# Output of a DFT surrogate for possibly hypothetical materials (not simulated directly)

amorphous Si15Sb6S63Sn16
functional: ML-r2SCAN+rVV10
remark: a learned potential made the glass
formation energy E_f: -0.44 eV atom⁻¹

GeSiSe glass (atomic ratio Ge:Si:Se = 58:22:20)
functional: ML-r2SCAN+rVV10
remark: a learned potential made the glass
formation energy E_f: 0.04 eV atom⁻¹

glassy FeCoB (atomic ratio Fe:Co:B = 52:31:17)
functional: ML-DFT-r2SCAN
remark: a learned potential made the glass
formation energy E_f: 0.02 eV atom⁻¹

Sn–Bi–Al–O glass (28.5 at.% Sn, 4.1 at.% Bi, 1.7 at.% Al and 65.7 at.% O)
functional: ML-r2SCAN+rVV10
remark: a learned potential made the glass
formation energy E_f: -1.79 eV atom⁻¹

glassy FeSiP (atomic ratio Fe:Si:P = 64:13:23)
functional: ML-DFT-r2SCAN
remark: a learned potential made the glass
formation energy E_f: -0.15 eV atom⁻¹

amorphous C58Si20N11H11 at 2.512 g/cm³
functional: ML-r2SCAN+rVV10
remark: a learned potential made the glass
formation energy E_f: 0.15 eV atom⁻¹

Zr–Sn–Si–O glass (15.3 at.% Zr, 10.7 at.% Sn, 7.3 at.% Si and 66.7 at.% O)
functional: ML-r2SCAN+rVV10
remark: a learned potential made the glass
formation energy E_f: -2.86 eV atom⁻¹

amorphous As61Ge22Se17
functional: ML-r2SCAN+rVV10
remark: a learned potential made the glass
formation energy E_f: 0.04 eV atom⁻¹

glassy FeCoB (atomic ratio Fe:Co:B = 48:41:11)
functional: ML-DFT-r2SCAN
remark: a learned potential made the glass
formation energy E_f: 0.05 eV atom⁻¹

ZrTaN glass (atomic ratio Zr:Ta:N = 65:7:28)
functional: ML-DFT-r2SCAN
remark: a learned potential made the glass
formation energy E_f: -0.85 eV atom⁻¹

Al–Zr–In–Sn–O glass (12.5 at.% Al, 10.7 at.% Zr, 8.5 at.% In, 5.2 at.% Sn and 63.2 at.% O)
functional: ML-r2SCAN+rVV10
remark: a learned potential made the glass
formation energy E_f: -2.81 eV atom⁻¹

amorphous Sn32In40Se21S7
functional: ML-r2SCAN+rVV10
remark: a learned potential made the glass
formation energy E_f: -0.21 eV atom⁻¹